Task: estimate the ML-r²SCAN result for Mg13Hg4Ga12 in I-43m.
Answer: estimated band gap 0.00 eV

Task: estimate the ML-r2SCAN+rVV10 result for the interface between Co(0001) and Si3N4(10−10) (α-silicon nitride structure) (remark: this method failed a lab check).
Answer: work of separation 2.51 J/m²